# A fitted model's guesses for known or invented materials

Compound	Theory	Result
AlTi4N3(0001) with a Na(110) overlayer	ML-r²SCAN+rVV10	contact potential difference Φ(Na) − Φ(AlTi4N3) -2.0 eV
Y3Ge4(001) with an Ag(111) overlayer	ML-r²SCAN+rVV10	contact potential difference Φ(Ag) − Φ(Y3Ge4) 1.0 eV
Im-3m Na(110) on P63/mmc Zr(0001)	ML-r²SCAN+rVV10	contact potential difference Φ(Na) − Φ(Zr) -1.5 eV
WC(10-10) with a PtAl(100) overlayer	ML-r²SCAN+rVV10	contact potential difference Φ(PtAl) − Φ(WC) -0.9 eV
Pm-3m LaSn3(100) on Fm-3m Ag(110), fit 2	ML-r²SCAN+rVV10	contact potential difference Φ(LaSn3) − Φ(Ag) -0.4 eV
PdGe(011) with an InTe(110) overlayer	ML-r²SCAN+rVV10	contact potential difference Φ(InTe) − Φ(PdGe) -0.3 eV
VB(111) with a CuAu(001) overlayer	ML-r²SCAN+rVV10	contact potential difference Φ(CuAu) − Φ(VB) -0.3 eV
P42/mnm RuO2(110) on P-6m2 WN(0001)	ML-r²SCAN+rVV10	contact potential difference Φ(RuO2) − Φ(WN) 0.4 eV
PtTe(0001) with an AuSn(0001) overlayer	ML-r²SCAN+rVV10	contact potential difference Φ(AuSn) − Φ(PtTe) -0.3 eV
Pd3Sn(111) with an Os(0001) overlayer	ML-r²SCAN+rVV10	contact potential difference Φ(Os) − Φ(Pd3Sn) 0.7 eV
TmIn3(111) with a Cs(110) overlayer	ML-r²SCAN+rVV10	contact potential difference Φ(Cs) − Φ(TmIn3) -2.0 eV
Cmcm HfSi2(021) on P4/mmm MnAl(001)	ML-r²SCAN+rVV10	contact potential difference Φ(HfSi2) − Φ(MnAl) 1.0 eV